Predictions of a model fitted to DFT for real and hypothetical materials.

In2AlN3 in Cmc21, interstitial H by ML-r2SCAN with HSE06 band edges (remark: further charges may be stable) → trap depth Ec − Et (+1/0) 0.01 eV
Mo3Bi2O12 in P21/c, Nb-on-Mo substitution by ML-r2SCAN with HSE06 band edges (remark: further charges may be stable) → trap depth Ec − Et (+1/0) 2.93 eV
TiHfO4 in P-1, Nb-on-Hf substitution by ML-r2SCAN with HSE06 band edges (remark: further charges may be stable) → trap depth Ec − Et (+1/0) 1.28 eV
CuAu-type InAgS2, In interstitial by ML-r2SCAN with HSE06 band edges (remark: further charges may be stable) → trap depth Ec − Et (+1/0) 0.00 eV